Estimates for ideal, clean interfaces

[surrogate r2SCAN+rVV10] Fm-3m Th(111) on Fm-3m ScB12(111): work of separation W_sep = 4.59 J m-2